Surrogate-model predictions for real and hypothetical materials (not calculations).

Within ML-r2SCANh, H2Mo2O7 [#36] (remark: without LO-TO splitting) is found to have a highest Γ-point phonon frequency of 3489 cm^-1. Within ML-r2SCAN+rVV10, W(110)/1L-PdSe2 is found to have an unrelaxed work of adhesion of 4.88 J/m². Sc2TcSi2 (scandium technetium silicide) [#127] was studied in ML-r2SCAN, quasi-harmonic to first order, where its r²SCAN orientation-averaged coefficient of linear thermal expansion at 300 K equals 8.2 ppm/°C. Within ML-DFT-LDA, HfMoSi [I4/m] is found to have a shear modulus of 102 GPa.